Estimated by a model fitted to DFT

{"compound": "Pt5Se4 (001) with a CoPt (100) overlayer", "method": "ML-predicted r2SCAN+rVV10", "interface separation energy [J/m2]": 2.4}